Approximate values from a learned model for materials that may not exist:

Within ML-r2SCAN, Rb₂KRhH₆(110) in Fm3̄m is found to have a valence band maximum below the vacuum level of 4.18 eV.
the orthorhombic Y₃Ge₅ (001)/hexagonal scandium oxysulfide (0001) interface was studied in ML-r2SCAN+rVV10 (remark: this method failed a lab check), where its interfacial work of separation equals 0.72 J/m^2.
Within ML-r2SCAN, MgSi₂N₃ in I4/mmm is found to have a shear elastic modulus of 140 GPa.
Within ML-r2SCAN+rVV10, CaSc₃Mg₂(202̄1) in P6̄m2 is found to have an electron work function of 3.30 eV.
Within ML-r2SCAN+rVV10 with HSE06 band edges, the perovskite Ti₃AlC (100)/tetragonal InGaSb₂ (100) [zincblende (110)] interface (remark: this method failed a lab check) is found to have a φBn of -0.12 eV.
the indium (001)/1L-SnS₂ contact was studied in ML-r2SCAN+rVV10 with HSE06 band edges (remark: this method failed a lab check), where its φBn equals 0.20 eV.
Within ML-r2SCAN with HSE06 band edges, manganese monosilicide/gallium nitride (101̄0) (remark: this method failed a lab check) is found to have a φBn of 0.83 eV.
Pnma SrNbO3(010) on R-3m RbYS2(11-20) was studied in ML-r2SCAN+rVV10 (remark: this method failed a lab check), where its interfacial work of separation equals 1.14 J/m^2.